# Surrogate-model predictions for materials that may not exist (not first-principles results)

non-crystalline Ti0.76B0.24 by ML-r2SCAN (remark: a learned potential made the glass; the modulus is about 15% above a fully relaxed glass's) → Young's modulus 133 GPa
Fe2Ga4Si5O18 (space group Cccm) by ML-HSE06 → estimated band gap 3.59 eV
PbZrO3(001)/SnSe2(0001) heterojunction by ML-r2SCAN+rVV10 with HSE06 band edges → valence offset (film less substrate) 0.43 eV
Pmmn Ag3Sn(100) on I-42d CuAlTe2(110) by ML-r2SCAN+rVV10 with HSE06 band edges (remark: this method failed a lab check) → electron barrier 1.41 eV
NaHoS2 (space group R-3m) by ML-r2SCAN+rVV10 (remark: without LO-TO splitting) → top optical phonon 282 cm-1
Mg2Ir (space group Cmcm) by ML-r2SCAN → bulk modulus 101 GPa
Ga0.5Si0.27Sb0.23 glass by ML-r2SCAN+D3 (remark: a learned potential made the glass) → estimated gap without tail states 1.46 eV
Zn2SiS4 (space group C2221), P atom occupying a Si lattice site by ML-r2SCAN+rVV10 with HSE06 band edges (remark: further charges may be stable) → transition level above valence band (+1/0) 2.56 eV
CdGaSbSe (space group R3m) by ML-r2SCAN and r2SCAN+rVV10 → static permittivity 12.9
Rb2Ca2(CO3)3 (space group R3) by ML-r2SCAN → electronic permittivity 2.47
Ga0.96Zn0.04O1.48 glass by ML-r2SCAN (remark: a learned potential made the glass) → static dielectric constant 11.2
silicon magnesium titanium oxynitride glass (Mg/(Si+Mg+Ti) = 0.02, Ti/(Si+Mg+Ti) = 0.02, N/(N+O) = 0.39) by an ML model of a learned potential → density 2.63 g/cm³
Cu3Au(111) on HfO2(101) (tetragonal zirconia structure) by ML-r2SCAN+rVV10 (remark: this method failed a lab check) → work of separation 0.85 J/m²
CaMgPd2In4 (space group Amm2) by ML-r2SCAN → bulk modulus 71 GPa
C12H16N2O4Se (space group C2) by ML-r2SCAN+rVV10 → mean electron mass 5.5 m_e
1L-HfS2 in contact with Ti(11-20) by ML-r2SCAN+rVV10 with HSE06 band edges (remark: this method failed a lab check) → electron barrier 0.60 eV
Sc(0001) coating on AlN(11−20) by ML-r2SCAN+rVV10 with HSE06 band edges → electron barrier 2.22 eV
Na2SiSe3 (space group Cc) by ML-r2SCAN+rVV10 (remark: without LO-TO splitting) → top optical phonon 469 cm-1
Rb2AgNbSe4 (space group Fddd), H in an interstitial position, under the most favorable growth conditions for the defect by ML-r2SCAN+rVV10 with HSE06 band edges (remark: further charges may be stable) → formation energy with Fermi level in mid gap 1.93 eV
SiO2 (space group Cc), Al on Si's site by ML-r2SCAN with HSE06 band edges (remark: further charges may be stable) → transition level above valence band (0/-1) 2.60 eV
Tb4C2N (space group R-3m) by ML-r2SCAN (remark: 4f levels left out) → estimated band gap 0.00 eV
H-terminated diamond(110)/MoN interface by ML-r2SCAN → interface energy -2.57 J/m²
ZnAl(110) (space group Pm-3m) by ML-r2SCAN+rVV10 → work function 4.35 eV
C10H13NO (space group P21) by ML-r2SCAN → mean lattice thermal conductivity with one isotope of each element at 300 K by the Boltzmann equation in r2SCAN 1.58 W/(m K)
La2O2(SO4) (space group C2/c), interstitial Mg, in the growth that favours it most by ML-r2SCAN with HSE06 band edges (remark: further charges may be stable) → formation energy with Fermi level in mid gap 3.26 eV
MnF2(100) with an Ac(111) overlayer by ML-r2SCAN+rVV10 with HSE06 band edges (remark: this method failed a lab check) → electron barrier 1.37 eV
Ti4Te7Ir2Se8 (space group C2/m) by ML-HSE06 → estimated band gap 0.09 eV
As0.35Ge0.24Te0.22S0.19 glass by ML-r2SCAN+rVV10 (remark: a learned potential made the glass) → formation energy 0.00 eV/atom
W2MoGa4Ge2 (space group C2) by ML-r2SCAN → plasma frequency 2.78 eV
TiCo4Al (space group F-43m) by ML-r2SCAN → energy of formation -0.24 eV/atom
HfFe2Bi9Sb2Pd (space group P21/m) by ML-r2SCAN+rVV10 → estimated band gap 0.00 eV
YIn2AlO6 (space group R3) by ML-r2SCAN+U and HSE06 → static permittivity 13.3